Surrogate-model predictions

{"compound": "Pm-3m TiRu(110) on I4/mcm CsN3(100)", "method": "surrogate r2SCAN+rVV10", "remark": "this method failed a lab check: work of separation", "work of separation [J/m²]": 1.26}
{"compound": "Zr2InN(0001)/YPt3(111) interface", "method": "surrogate r2SCAN+rVV10", "work of separation [J/m²]": 4.34}
{"compound": "ditantalum silicide (112)/diyttrium carbide (10-14) interface", "method": "surrogate r2SCAN+rVV10", "work of separation [J/m²]": 2.55}
{"compound": "P-6m2 TaN(10-10) on R3m CsGeI3(11-20)", "method": "surrogate r2SCAN+rVV10", "remark": "this method failed a lab check: work of separation", "work of separation [J/m²]": 0.26}
{"compound": "indium(110)/molybdenum(110) interface", "method": "surrogate r2SCAN+rVV10", "work of separation [J/m²]": 2.81}
{"compound": "gadolinium titanate (110)/indium phosphide (110) interface", "method": "surrogate r2SCAN+rVV10", "work of separation [J/m²]": 0.65}
{"compound": "Cmcm SrSn(010) on P63mc InN(11-20)", "method": "surrogate r2SCAN+rVV10", "remark": "this method failed a lab check: work of separation", "work of separation [J/m²]": 1.12}
{"compound": "tantalum triselenide (10-2)/Nb2B3(010) interface", "method": "surrogate r2SCAN+rVV10", "work of separation [J/m²]": 2.31}
{"compound": "cubic germanium telluride (110)/thallium chloride (100) interface", "method": "surrogate r2SCAN+rVV10", "work of separation [J/m²]": 0.25}
{"compound": "R3c BiAlO3(11-20) on Fm-3m CeO2(110)", "method": "surrogate r2SCAN+rVV10", "work of separation [J/m²]": 1.6}
{"compound": "molybdenum(110)/SrZn2P2(0001) interface", "method": "surrogate r2SCAN+rVV10", "remark": "this method failed a lab check: work of separation", "work of separation [J/m²]": 2.52}
{"compound": "F-43m GaSb(100) on Fm-3m CaS(100)", "method": "surrogate r2SCAN+rVV10", "work of separation [J/m²]": 0.43}
{"compound": "ruthenium diboride (001)/LaCu2(10-10) interface", "method": "surrogate r2SCAN+rVV10", "work of separation [J/m²]": 3.55}
{"compound": "Im-3m Nb(110) on P63/mmc Co(0001)", "method": "surrogate r2SCAN+rVV10", "work of separation [J/m²]": 4.74}
{"compound": "Im-3m K(111) on Fm-3m Ir(100)", "method": "surrogate r2SCAN+rVV10", "work of separation [J/m²]": 1.68}
{"compound": "erbium(0001)/cobalt distannide (100) interface", "method": "surrogate r2SCAN+rVV10", "work of separation [J/m²]": 2.76}
{"compound": "copper dialuminide (110)/hexagonal cobalt(10-10) interface", "method": "surrogate r2SCAN+rVV10", "work of separation [J/m²]": 3.95}
{"compound": "HfPdSn(100)/ruthenium ditelluride (100) interface", "method": "surrogate r2SCAN+rVV10", "work of separation [J/m²]": 2.05}
{"compound": "P4/mmm MnIr(101) on F-43m CdTe(110)", "method": "surrogate r2SCAN+rVV10", "remark": "this method failed a lab check: work of separation", "work of separation [J/m²]": 1.48}
{"compound": "BaMoO3(100)/calcium sulfide (100) interface", "method": "surrogate r2SCAN+rVV10", "remark": "this method failed a lab check: work of separation", "work of separation [J/m²]": 1.91}
{"compound": "CaAg(010)/Hf2Te(001) interface", "method": "surrogate r2SCAN+rVV10", "work of separation [J/m²]": 0.98}
{"compound": "SrGa4(103)/La2Pd2O5(100) interface", "method": "surrogate r2SCAN+rVV10", "remark": "this method failed a lab check: work of separation", "work of separation [J/m²]": 1.28}
{"compound": "R-3 Pd20Te7(01-12) on P4/nmm Bi2OS2(001)", "method": "surrogate r2SCAN+rVV10", "remark": "this method failed a lab check: work of separation", "work of separation [J/m²]": 0.87}
{"compound": "Ta2Ni(101)/Cr3C(001) interface", "method": "surrogate r2SCAN+rVV10", "work of separation [J/m²]": 5.56}
{"compound": "P-6m2 WN(10-10) on Fm-3m NaBr(110)", "method": "surrogate r2SCAN+rVV10", "remark": "this method failed a lab check: work of separation", "work of separation [J/m²]": 0.29}
{"compound": "indium monoselenide (0001) [P63/mmc]/potassium oxide (111) interface", "method": "surrogate r2SCAN+rVV10", "work of separation [J/m²]": 0.27}
{"compound": "Pm-3n Nb3Au(100) on I41/a CaWO4(001)", "method": "surrogate r2SCAN+rVV10", "remark": "this method failed a lab check: work of separation", "work of separation [J/m²]": 1.78}
{"compound": "P-62m TaN(10-10) on I4/mcm CoSn2(101)", "method": "surrogate r2SCAN+rVV10", "work of separation [J/m²]": 2.56}
{"compound": "LaNi2(100)/potassium hexachlorostannate (100) interface", "method": "surrogate r2SCAN+rVV10", "remark": "this method failed a lab check: work of separation", "work of separation [J/m²]": 2.05}
{"compound": "Ba3SnO(110)/rhombohedral lanthanum aluminate (10-14) interface", "method": "surrogate r2SCAN+rVV10", "remark": "this method failed a lab check: work of separation", "work of separation [J/m²]": 0.85}
{"compound": "Ta2AlC(0001)/Ir2Si(001) interface", "method": "surrogate r2SCAN+rVV10", "work of separation [J/m²]": 5.63}
{"compound": "hafnium carbide (100)/lanthanum vanadate (011) interface", "method": "surrogate r2SCAN+rVV10", "remark": "this method failed a lab check: work of separation", "work of separation [J/m²]": 0.61}